# Neural-network predictions for materials that may not exist (not calculations)

| Crystal | Symmetry | Theory | Predicted electronic band gap [eV] |
|---|---|---|---|
| PN3H6Cl2 | R32, #155 | ML-HSE06 | 5.6 |